{"formula": "triclinic K2Se2", "sg": "P-1", "xc": "ML-r²SCAN", "estimated least direct gap [eV]": 1.35}
{"formula": "tetragonal Be4Zn5", "sg": "I4/mmm", "xc": "ML-r²SCAN", "density [g/cm³]": 5.77}
{"formula": "monoclinic RbNH2SO3", "sg": "P2_1/c", "xc": "ML-r²SCAN", "vibrational free energy (200 K) [meV/atom]": 131.4}
{"formula": "monoclinic Sr3Al2F12", "sg": "P2_1/c", "xc": "ML-r²SCAN", "estimated least direct gap with spin-orbit coupling [eV]": 7.83}
{"formula": "Ru (0001) coating on TeO2 (101)", "xc": "ML-r2SCAN+rVV10", "remark": "this method failed a lab check", "work of adhesion (at most twice the metal's surface energy) [J/m²]": 1.35}
{"formula": "SrCaNi2F8", "sg": "I-4", "xc": "ML-r²SCAN", "isochoric specific heat at 298 K [J/(g K)]": 0.656}
{"formula": "Mg2AlSbPt2Au", "sg": "R-3m", "xc": "ML-r²SCAN", "resistivity times mean free path along best axis [×10⁻¹⁶ Ω m²]": 12.3}
{"formula": "tetragonal PaBr4Cl", "sg": "I4/m", "xc": "ML-r2SCAN+rVV10", "hole density of states mass [m_e]": 6.6}